ML estimates for real and hypothetical materials (not first-principles results):

formula, theory, remark, threshold-voltage change (ΔV_TH) [V]
a-SiO2/a-HfO2 interface with Sr–Ga oxide interlayer (cation ratio 75:25), ML-r²SCAN, a learned potential made the glass; this method failed a lab check; the HfO2 is largely crystalline, -0.89
"amorphous SiO2/HfO2 with an oxide layer of 50% Ca and 50% V, at 10.9×10¹⁴ cations/cm²", ML-r²SCAN, a learned potential made the glass; this method failed a lab check; the HfO2 is largely crystalline, -0.46
a-SiO2/a-HfO2 interface with Lu–P oxide interlayer (cation ratio 75:25), ML-r²SCAN, a learned potential made the glass; this method failed a lab check; the HfO2 is largely crystalline, -0.25
amorphous SiO2/HfO2 with an oxide layer of 75% W and 25% B, ML-r²SCAN, a learned potential made the glass; this method failed a lab check; the HfO2 is largely crystalline, -0.21
"amorphous SiO2/HfO2 with an oxide layer of Zr, at 10.9×10¹⁴ cations/cm²", ML-r²SCAN, a learned potential made the glass; this method failed a lab check; the HfO2 is largely crystalline, -0.09
a-SiO2/a-HfO2 interface with Na–P oxide interlayer (cation ratio 75:25), ML-r²SCAN, a learned potential made the glass; this method failed a lab check; the HfO2 is largely crystalline, -1.28
amorphous SiO2/HfO2 with a dipole layer of P oxide, ML-r²SCAN, a learned potential made the glass; this method failed a lab check; the HfO2 is largely crystalline, -0.48
amorphous SiO2/HfO2 with an oxide layer of Pm, ML-r²SCAN, a learned potential made the glass; this method failed a lab check; the HfO2 is largely crystalline, -0.55
a-SiO2/a-HfO2 interface with Po–Ta oxide interlayer (cation ratio 50:50), ML-r²SCAN, a learned potential made the glass; this method failed a lab check; the HfO2 is largely crystalline, -0.80
"amorphous SiO2/HfO2 with a mixed-oxide dipole layer (50% In, 50% Ti, 10.9×10¹⁴ cations/cm²)", ML-r²SCAN, a learned potential made the glass; this method failed a lab check; the HfO2 is largely crystalline, -0.09
AgO_x-inserted amorphous SiO2/HfO2 at a cation dose of 10.9×10¹⁴ cm⁻², ML-r²SCAN, a learned potential made the glass; this method failed a lab check; the HfO2 is largely crystalline, -0.95
"amorphous SiO2/HfO2 with a mixed-oxide dipole layer (50% Mg, 50% Po, 10.9×10¹⁴ cations/cm²)", ML-r²SCAN, a learned potential made the glass; this method failed a lab check; the HfO2 is largely crystalline, -0.69
amorphous SiO2/HfO2 with an oxide layer of 50% Ba and 50% Ho, ML-r²SCAN, a learned potential made the glass; this method failed a lab check; the HfO2 is largely crystalline, -0.92
a-SiO2/a-HfO2 interface with Ca–Cs oxide interlayer (cation ratio 75:25), ML-r²SCAN, a learned potential made the glass; this method failed a lab check; the HfO2 is largely crystalline, -1.20
a-SiO2/a-HfO2 interface with Ga–Tc oxide interlayer (cation ratio 50:50), ML-r²SCAN, a learned potential made the glass; this method failed a lab check; the HfO2 is largely crystalline, -0.06
a-SiO2/a-HfO2 interface with Dy–Ge oxide interlayer (cation ratio 50:50), ML-r²SCAN, a learned potential made the glass; this method failed a lab check; the HfO2 is largely crystalline, -0.20